Approximate values from a learned model for possibly hypothetical materials.

Crystal & Method & Remark & Separation work [J/m²] \\
\hline
1T'-MoTe₂ (001)/ScN (100) interface & ML-r2SCAN+rVV10 & this method failed a lab check & 0.52 \\
Cmcm ZrSi2(021) on Fm-3m Li2O(111) & ML-r2SCAN+rVV10 & this method failed a lab check & 0.49 \\
Ca₂Sn (100)/LiF (100) interface & ML-r2SCAN+rVV10 & this method failed a lab check & 0.33 \\
TaNi₃ (001)/SrGa₄ (112) interface & ML-r2SCAN+rVV10 & this method failed a lab check & 2.98 \\
Pm-3m YbIn(111) on Fm-3m SrS(100) & ML-r2SCAN+rVV10 & this method failed a lab check & 0.85 \\
LaCrO₃ (100)/RbSmSe₂ (101̄4) interface & ML-r2SCAN+rVV10 & this method failed a lab check & 0.91 \\
CaAg (010)/CuAlTe₂ (110) interface & ML-r2SCAN+rVV10 & this method failed a lab check & 1.18 \\
Zn (0001)/Ti₃Al (101̄0) interface & ML-r2SCAN+rVV10 & this method failed a lab check & 3.00 \\
hexagonal CuAlO₂ (101̄0)/WC (112̄0) interface & ML-r2SCAN+rVV10 & this method failed a lab check & 1.98 \\
ZnP₂ (001)/TiN (100) interface & ML-r2SCAN+rVV10 & this method failed a lab check & 0.92 \\
I4/mmm ZrH2(101) on Fm-3m NiSi2(111) & ML-r2SCAN+rVV10 & this method failed a lab check & 2.13 \\
FeAl₃Si₂ (001)/Nb₂O₅ (001) [P2₁/m] interface & ML-r2SCAN+rVV10 & this method failed a lab check & 2.29 \\
NdHg (110)/ZrRu (111) interface, lattice match 3 & ML-r2SCAN+rVV10 & this method failed a lab check & 3.23 \\
CsS (011)/MnGa (001) interface & ML-r2SCAN+rVV10 & this method failed a lab check & 0.80 \\
SrO (100)/Ni (100) interface & ML-r2SCAN+rVV10 & this method failed a lab check & 1.34 \\
NaBr (100)/BeSe (110) interface & ML-r2SCAN+rVV10 & this method failed a lab check & 0.15 \\
CdCl₂ (0001)/La₃TaO₇ (110) interface & ML-r2SCAN+rVV10 & this method failed a lab check & 0.30 \\
Sc₅Ge₃ (0001)/monoclinic MoO₂ (010) interface & ML-r2SCAN+rVV10 & this method failed a lab check & 3.14 \\
Ir₃Si (110)/Bi₂Se₃O₁₀ (100) interface & ML-r2SCAN+rVV10 & this method failed a lab check & 1.62 \\
Fm-3m VN(100) on F-43m InP(110) & ML-r2SCAN+rVV10 & this method failed a lab check & 0.74 \\
WC (101̄1)/SrAgP (101̄2) interface & ML-r2SCAN+rVV10 & this method failed a lab check & 2.34 \\
VN (100)/NdSb (100) interface & ML-r2SCAN+rVV10 & this method failed a lab check & 0.97 \\
MoSi₂ (001)/BaSnF₆ (011̄2) interface & ML-r2SCAN+rVV10 & this method failed a lab check & 0.72 \\
BiTi₈O₇ (010)/TiAl₃ (001) interface & ML-r2SCAN+rVV10 & this method failed a lab check & 2.37 \\